Surrogate-model predictions

Formula, Symmetry, System, Method, Remark, Result
4H-SiC, "P63mc, hexagonal", F dopant on a C site adjacent to a B dopant on a C site (F_C–B_C), ML-predicted HSE06 hybrid DFT, shallow levels aren't counted, charge-state transition level (0/+2) referenced to the VBM 1.41 eV
m-HfO2, -, Si dopant on an O site adjacent to a Nb dopant on a Hf site (Si_O–Nb_Hf), estimated HSE06 hybrid DFT, shallow levels aren't counted, charge-state transition level (-2/-1) referenced to the VBM 4.68 eV
α-Al2O3, R-3c, C on O's site next to Li on Al's site, estimated HSE06 hybrid DFT, shallow levels aren't counted, charge-state transition level (+1/+2) referenced to the VBM 2.4 eV